Machine-learning estimates, not calculations

compound	theory	remark	work of separation [J/m²]
P4/mmm FePt(001) on P212121 As2O5(100)	ML-predicted r2SCAN+rVV10	this method failed a lab check: work of separation	2.9
TbAs(100) [Fm-3m] covered by Hf3Al3C5(0001) [P63/mmc]	ML-predicted r2SCAN+rVV10	-	1.8
CdCN2(01-12) [R-3m] covered by TaIr3(100) [Pm-3m]	ML-predicted r2SCAN+rVV10	this method failed a lab check: work of separation	1.8
CsPbCl3(110) [Pm-3m] covered by YbSi2(10-11) [P6/mmm]	ML-predicted r2SCAN+rVV10	this method failed a lab check: work of separation	0.5
Mo5Si3(110) [I4/mcm] covered by RuB2(001) [Pmmn]	ML-predicted r2SCAN+rVV10	-	4.8
Fm-3m HfN(100) on P21/c NdS2(010)	ML-predicted r2SCAN+rVV10	this method failed a lab check: work of separation	1.4
CdS(110) [F-43m] covered by Ba2ZnN2(110) [I4/mmm]	ML-predicted r2SCAN+rVV10	-	0.9
SiSe2(010) [Ibam] covered by Y3Ge5(001) [Fdd2]	ML-predicted r2SCAN+rVV10	this method failed a lab check: work of separation	0.6